Neural-network predictions for possibly hypothetical materials (not first-principles results).

[ML-r2SCAN+rVV10 with HSE06 band edges] Ir(111) coating on ZnF₂(110): electron barrier = 2.04 eV